Estimates for ideal, clean interfaces

{"formula": "P63/mmc Tm(0001) on R-3m B6As(0001)", "xc": "ML-r²SCAN+rVV10", "remark": "this method failed a lab check: work of separation", "work of interfacial separation [J/m^2]": 3.88}
{"formula": "ThOTe (001)/Co3O4 (100) junction", "xc": "ML-r²SCAN+rVV10", "work of interfacial separation [J/m^2]": 1.8}
{"formula": "film of Na (110) on C (110) (diamond type)", "xc": "ML-r²SCAN+rVV10", "remark": "this method failed its lab check", "work of separation (WoS) [J/m^2]": 1.56}
{"formula": "PbS (100)/PtS2 (0001) junction", "xc": "ML-r²SCAN+rVV10", "work of interfacial separation [J/m^2]": 0.38}